At the ML-HSE06 level, HCoF5 [C2/c] shows an estimated band gap of 2.96 eV.